InBiAl2(BO3)4 in No. 1; ML-r²SCAN; modulus of rigidity (G): 83 GPa
Cu2Ga3 in P-3m1, Ga and Cu on each other's sites, charge: 0; ML-r²SCAN; formation energy of a pair of neighbouring anti-site defects: 0.79 eV
germanium in No. 227, Au in an interstitial position (Au_i); an ML model of the study of a defect (r2SCAN, against HSE06's band edges) (remark: further charges may be stable); defect formation energy (DFE) with E_F at the center of the band gap, under defect-favoring growth conditions: 2.30 eV
interface of KNb0.75Ta0.25O3 with PbHfO3 on a (001) NaNbO3 substrate; an ML model of a dielectric-dependent hybrid+SOC (remark: this method failed a lab check); CBO (second layer relative to the first layer): 0.84 eV
GeSbI7Br4 in No. 38; ML-r2SCAN+rVV10; formation energy: -0.33 eV per atom
MoPt12Ge3 in P4/mmm; ML-r²SCAN; predicted bandgap energy: 0.00 eV
NiInAlBr6 in P21/m; ML-HSE; predicted bandgap energy: 2.97 eV
Zn4AsTe2Br in No. 82, (103) surface plane; ML-r²SCAN; surface energy γ: 0.41 J/m^2
crystalline HfAlN2/a-SiO2 interface; ML-r²SCAN (remark: a learned potential made the glass); rigid work of separation: 2.03 J/m^2
silver zinc indium oxide AgZnInO3 in No. 157; ML-r2SCAN+rVV10; electron effective mass: 0.265 m_0
NiCo2S4 in Fd-3m, neutral Ni vacancy, Ni-rich; ML-r²SCAN; formation energy: 1.72 eV
interface of In0.4375Al0.5625As0.875Sb0.125 with Ga0.875Al0.125P on a (110) GaAs substrate; ML-HSE06+SOC (remark: this method failed a lab check); VBO (first layer relative to the second layer): 0.58 eV